Surrogate-model predictions

[ML-estimated HSE06] bixbyite In2O3, complex of Ta on the In sublattice and Ga on the In sublattice at nearest-neighbour separation: binding energy (positive if they attract) (Ga_In(0) + Ta_In(+2) → Ga_In–Ta_In(+2)) = 0.12 eV
[estimated HSE06] diamond, one Be atom in place of a host C atom next to one Be atom in place of a host C atom: complex binding energy with E_F at the valence band's top = 4.24 eV
[estimated HSE06] hexagonal GaN, Sn-on-Ga substitution in the first coordination shell of Ta substituting for Ga: defect-pair binding energy for Sn_Ga(+1) + Ta_Ga(+1) → Sn_Ga–Ta_Ga(+2) = -0.37 eV
[surrogate HSE06] wurtzite AlN (P63mc), Mn_Al-P_N pair: binding energy (positive if they attract) (Fermi level at mid-gap) = 0.34 eV
[surrogate HSE06] 2H-WSe2, nearest-neighbor pair of a Fe atom at an interstitial site and a Re_W substitution: binding energy associated with Re_W(+1) + Fe_i(+1) → Re_W–Fe_i(+2) = -0.36 eV
[ML-predicted HSE06] crystalline InGaZnO4, with Ga and Zn ordered in rows, germanium substituting for gallium beside aluminum on the indium site: binding energy of the neutral pair = -0.01 eV
[ML-HSE06] diamond cubic Si, first-neighbour pair formed by substitutional Zn on the Si site and Pd at a site normally held by Si: binding energy (positive if they attract) (Fermi level at the conduction band's bottom) = 0.55 eV
[ML-estimated HSE06] α-Al2O3, nearest-neighbor pair of Ti in place of one Al atom and substitutional Fe on the Al sublattice: defect-pair binding energy for Fe_Al(0) + Ti_Al(+1) → Fe_Al–Ti_Al(+1) = 0.1 eV
[ML-estimated HSE06] diamond-cubic Ge, nearest-neighbour pair of one Ca atom in place of a host Ge atom and the S-on-Ge substitution: charge-conserving binding energy for Ca_Ge(-2) + S_Ge(+2) → Ca_Ge–S_Ge(0) = 2.21 eV
[ML-HSE06] sphalerite ZnTe, V_Zn vacancy beside the Zn vacancy: binding energy of the -4 complex = -1.44 eV
[surrogate HSE06] 4H-SiC, Sc_Si substitutional defect immediately neighbouring a single Li atom replacing C: binding energy for E_F pinned at the conduction band's bottom = -1.23 eV
[estimated HSE06] alpha-quartz SiO2, Si monovacancy paired with the K_i defect at nearest-neighbour distance: stabilization energy of the pair in v_Si(-3) + K_i(+1) → v_Si–K_i(-2) = 5.12 eV
[estimated HSE06] rock-salt MgO, Ag on the Mg site paired with a B_Mg substitution: complex binding energy with E_F at the conduction band's bottom = 0.35 eV
[ML-predicted HSE06] α-quartz GeO2 (P3121), one H atom in an interstitial position as a nearest neighbour of Co at an interstitial site: reaction energy gain for Co_i(+1) + H_i(+1) → Co_i–H_i(+2) = -0.54 eV
[surrogate HSE06] monoclinic HfO2 (P21/c), one K atom in place of a host Hf atom as a nearest neighbour of one Sn atom in place of a host Hf atom: charge-conserving binding energy for K_Hf(-1) + Sn_Hf(0) → K_Hf–Sn_Hf(-1) = 0.61 eV
[estimated HSE06] beta-Ga2O3 (C2/m), Ga_i-N_i pair: defect-pair binding energy for Ga_i(+3) + N_i(+1) → Ga_i–N_i(+4) = -0.67 eV
[ML-estimated HSE06] rutile TiO2, complex of the K-on-Ti substitution and Al at a site normally held by Ti at nearest-neighbour separation: energy gain upon Al_Ti(-1) + K_Ti(0) → Al_Ti–K_Ti(-1) = 0.76 eV
[ML-estimated HSE06] SiGe, ordered as zinc blende (the real alloy is random), Ag at a Si site paired with B on the Si site: energy released by the reaction Ag_Si(0) + B_Si(-1) → Ag_Si–B_Si(-1) = 0.19 eV
[ML-predicted HSE06] beta-Si3N4 (P63/m), Y_Si substitution paired with a V_N vacancy: pair binding energy at total charge 0 = 2.72 eV
[surrogate HSE06] hexagonal La2O3, Ge on La's site next to N on O's site: defect-pair binding energy for Ge_La(+1) + N_O(+5) → Ge_La–N_O(+6) = 0.94 eV
[surrogate HSE06] bulk hexagonal BN, titanium at a boron site next to yttrium in place of one boron atom: binding energy of the pair in charge state 0 = 0.74 eV
[surrogate HSE06] tetragonal SnO, Hf_Sn-Ta_Sn complex: E_B (neutral) = 0.07 eV
[estimated HSE06] Hf0.5Zr0.5O2 in hafnia's polar orthorhombic form, with Hf and Zr in alternate (001) planes, nearest-neighbor pair of interstitial cobalt and strontium in place of one hafnium atom: fixed-charge binding energy for Sr_Hf(-2) + Co_i(+2) → Sr_Hf–Co_i(0) = 0.96 eV
[estimated HSE06] bulk 2H-WS2, C_i-F_i pair: binding energy for C_i(0) + F_i(-1) → C_i–F_i(-1) = 0.7 eV
[ML-predicted HSE06] monoclinic ZrO2, extra, interstitial N atom next to an O atom at an interstitial site: E_B (neutral) = 1.22 eV
[estimated HSE06] CuAu-I ordered InGaAs2, Al_Ga-Y_Ga pair, an ordered alloy: binding energy (positive if they attract) (Al_Ga(0) + Y_Ga(0) → Al_Ga–Y_Ga(0)) = -0.01 eV
[ML-predicted HSE06] cuprite Cu2O, nearest-neighbour configuration of interstitial Fe and one H atom in an interstitial position: charge-neutral pair binding energy = 1.21 eV
[estimated HSE06] rhombohedral LaAlO3, Ca on Al's site next to K on Al's site: binding energy for Ca_Al(-1) + K_Al(+1) → Ca_Al–K_Al(0) = 0.57 eV
[surrogate HSE06] zircon (ZrSiO4), Mg substituting for Zr as a nearest neighbour of the Zn-on-Zr substitution: binding energy (positive if they attract) (Mg_Zr(-2) + Zn_Zr(-2) → Mg_Zr–Zn_Zr(-4)) = -1.11 eV
[estimated HSE06] cubic Y2O3, complex of a missing Y atom and a Fe interstitial: binding energy (positive if they attract) (between neutral defects) = 6.32 eV
[ML-HSE06] wurtzite ZnO (P63mc), C on the O site paired with an In_Zn substitution: Fermi-level-dependent binding energy at the conduction band's bottom = 0.97 eV
[ML-predicted HSE06] zinc-blende CdTe, Zn occupying one Cd site adjacent to the In-on-Cd substitution: complex binding energy for total charge +1 = 0.06 eV